Machine-learning estimates, not calculations

Compound & Theory & Remark & Result \\
\hline
cubic Sr3SnO(100)/orthorhombic NiGe(011) interface & ML-estimated r²SCAN+rVV10 & - & separation work 1.82 J/m2 \\
cubic Mg3P2(110)/orthorhombic Ag2SO4(011) interface & ML-estimated r²SCAN+rVV10 & - & separation work 1.9 J/m2 \\
Cmcm ScSi(001) on R32 Ni3S2(10-11) & ML-estimated r²SCAN+rVV10 & - & separation work 2.14 J/m2 \\
face-centered cubic Pb(100)/hexagonal Mg(0001) interface & ML-estimated r²SCAN+rVV10 & - & separation work 1.04 J/m2 \\
rutile-type RuO2(100)/NaCl-type LuN(100) interface & ML-estimated r²SCAN+rVV10 & this method failed a lab check: work of separation & separation work 1.56 J/m2 \\
tetragonal V3B2(201)/orthorhombic perovskite YScO3(001) interface & ML-estimated r²SCAN+rVV10 & this method failed a lab check: work of separation & separation work 2.8 J/m2 \\
cubic FeRh(110)/hexagonal MoP(10-10) interface & ML-estimated r²SCAN+rVV10 & - & separation work 3.51 J/m2 \\
Al(111) on Si-ended Ti3SiC2(0001) (312 MAX structure) & ML-estimated r²SCAN+rVV10 & this method has passed no lab check, and failed one on pairs that react & ideal work of separation (W_sep) 2.3 J/m2 \\
CuPd(110) coating on N-terminated Ta2N(0001) & ML-estimated r²SCAN+rVV10 & this method has passed no lab check, and failed one on pairs that react & ideal work of separation (W_sep) 2.23 J/m2 \\
Im-3m Li(100) on C2/m NbTe2(20-1) & ML-estimated r²SCAN+rVV10 & - & separation work 1.54 J/m2 \\
rutile-type RuO2(110)/hexagonal Be(0001) interface & ML-estimated r²SCAN+rVV10 & - & separation work 3.42 J/m2 \\
cubic BaMoO3(100)/tetragonal Pt2Si(100) interface & ML-estimated r²SCAN+rVV10 & - & separation work 1.77 J/m2 \\
orthorhombic Nb2B3(010)/hexagonal Cr2AlC(0001) interface & ML-estimated r²SCAN+rVV10 & - & separation work 4.74 J/m2 \\
face-centered cubic Pt(100)/rutile-type CoF2(101) interface & ML-estimated r²SCAN+rVV10 & this method failed a lab check: work of separation & separation work 0.86 J/m2 \\
R-3m PtCoO2(0001) on Pm-3m NdB6(111) & ML-estimated r²SCAN+rVV10 & - & separation work 4.82 J/m2 \\
A15 Nb3Au(111)/β-MoTe2(001) interface & ML-estimated r²SCAN+rVV10 & - & separation work 1.98 J/m2 \\
CrSi2-type TaGe2(0001)/hexagonal YCu5(0001) interface & ML-estimated r²SCAN+rVV10 & - & separation work 3.67 J/m2 \\
L12 Ni3Si(111)/hexagonal MoS2(0001) interface & ML-estimated r²SCAN+rVV10 & this method failed a lab check: work of separation & separation work 1.09 J/m2 \\
L21 Co2MnSn(100)/hexagonal MoP(10-11) interface & ML-estimated r²SCAN+rVV10 & - & separation work 4.39 J/m2 \\
Pd(111) coating on C49-structured TiSi2(111) & ML-estimated r²SCAN+rVV10 & this method has passed no lab check, and failed one on pairs that react & ideal work of separation (W_sep) 4.1 J/m2 \\
cubic LaRh2(100)/tetragonal Ba2HfS4(001) interface & ML-estimated r²SCAN+rVV10 & this method failed a lab check: work of separation & separation work 1.29 J/m2 \\
face-centered cubic Ag(111)/hexagonal SrP(10-10) interface & ML-estimated r²SCAN+rVV10 & this method failed a lab check: work of separation & separation work 1.34 J/m2 \\
cubic BaSnO3(110)/γ-Mg2GeO4(110) interface & ML-estimated r²SCAN+rVV10 & - & separation work 3.29 J/m2 \\
tetragonal Cs2HgO2(001)/tetragonal K2MgH4(001) interface & ML-estimated r²SCAN+rVV10 & - & separation work 0.21 J/m2 \\